ML estimates for materials that may not exist (not first-principles results).

With ML-DFT (r2SCAN), we obtain for NH₄MgF₃ [No. 115] a hole effective mass mh* of 5.1 m₀.